At the ML-DFT (r2SCAN) level, the AlGaN₂(0001)–Zr₃In interface shows an interface energy of -1.33 J/m².

According to ML-DFT (r2SCAN), the In₂AsP(001)–Ni₃B interface has an interface energy of 0.85 J/m².

According to ML-DFT (r2SCAN), the Si(110)–PtSn₂ interface, with segregated As has an interface energy of 0.63 J/m².

At the ML-DFT (r2SCAN) level, LaB6 on H-terminated diamond(111) shows an interface energy of 0.80 J/m².

At the ML-DFT (r2SCAN) level, the InAlP₂(001)–NiSb interface shows an interface energy of 0.85 J/m².

At the ML-DFT (r2SCAN) level, PtCoO2 on BAs(001) shows an interface energy of -2.23 J/m².

According to ML-DFT (r2SCAN), the CdS(10-10)–OsO₂ interface has an interface energy of 0.24 J/m².

At the ML-DFT (r2SCAN) level, the 3C-SiC(001)–IrSn interface shows an interface energy of 1.20 J/m².